Machine-learning estimates, not calculations

| formula | space group | system | method | result |
|---|---|---|---|---|
| 4H-SiC | P63mc | Zn on C's site next to a vacancy of Si | ML-HSE06 hybrid DFT | complex binding energy for $\mathrm{Zn_{C}}$ (q = -1) + $\mathrm{V_{Si}}$ (q = 0) ⇌ ($\mathrm{Zn_{C}}$-$\mathrm{V_{Si}}$) (q = -1) (isolated defects minus complex) 3.83 eV |
| gallium mononitride (GaN) | - | $\mathrm{Be_{i}}$–$\mathrm{H_{i}}$ pair | surrogate HSE06 hybrid DFT | complex binding energy for neutral pair from neutral constituents (isolated defects minus complex) 2.79 eV |